TbTiVN4 (P212121); ML-r2SCAN; ionic dielectric constant 26.0
Bi2FeTa3O12 (bismuth iron tantalum oxide) (Pc); ML-r2SCAN; ionic dielectric constant 61
SbAsO3 (P21/c); ML-r2SCAN and r2SCAN+rVV10; ionic dielectric constant 5.2
Li2SO3 (P-3m1); ML-r2SCAN; ionic dielectric constant 4.34
CuMn2MoO4 (copper manganese molybdenum oxide) (Cm); ML-r2SCAN+U and HSE06; ionic dielectric constant 6.0
Hf3Al4N8 (hafnium aluminum nitride) (Fd-3); ML-r2SCAN; ionic dielectric constant 24.1
Ba2InO3Br (P4/nmm); ML-r2SCAN; ionic dielectric constant 15.2
CaB2Ge2O8 (P-3); ML-r2SCAN; ionic dielectric constant 4.7
FrCsGeF6 (Fm-3m); ML-r2SCAN; ionic dielectric constant 3.42
thallium metavanadate (Pma2); ML-r2SCAN; ionic dielectric constant 14.7
GaIn2(PO4)3 (C2); ML-r2SCAN; ionic dielectric constant 4.51
Ca3SbN (P63); ML-r2SCAN and r2SCAN+rVV10; ionic dielectric constant 11.0